Rough figures, taken from calculations and perturbed at random

According to approximate HSE06, Al on Hf's site next to Ca on Hf's site in monoclinic HfO2 (remark: the host may rearrange around Al_Hf–Ca_Hf(-1)) has a transition level above valence band (-1/-3) of 1.52 eV.